Surrogate-model predictions for real and hypothetical materials.

junction between β-Al$_{0.75}$Ga$_{1.25}$O$_{3}$ and β-Al$_{1.5}$In$_{0.5}$O$_{3}$, (001) orientation, at the in-plane lattice constant of β-Al$_{1.25}$In$_{0.25}$Ga$_{0.5}$O$_{3}$; an ML model of a dielectric-dependent hybrid with spin–orbit coupling (remark: this method failed a lab check); electron barrier from the first layer into the second 0.12 eV